Predictions of a model fitted to DFT for possibly hypothetical materials:

## Sr4N2ICl in R-3m
ML-r²SCAN+rVV10 shifted to the HSE06 gap results
ordinary refractive index at 589 nm: 2.3

## K2PbZn2F8 in R-3m
ML-r²SCAN shifted to the HSE06 gap with spin–orbit coupling results
ordinary refractive index at 589 nm: 1.6